Estimated by a model fitted to DFT

We ran estimated r2SCAN+rVV10 on I41/amd GdVO4(100) on R-3m Sb2Te2Se(0001) and found that its work of interfacial separation is 0.28 J m-2.